HFeO3 (space group Pm-3m) by ML-r²SCAN+U -> predicted band gap 1.24 eV